Surrogate-model predictions

## Pm-3m BaSnO3(100) on C2/m BiSe2(100)
surrogate r2SCAN+rVV10 results
work of separation (WoS): 1.05 J/m2

## NiAs(10$\bar{1}$0)/Dy(0001)
surrogate r2SCAN+rVV10 results
work of separation (WoS): 3.23 J/m2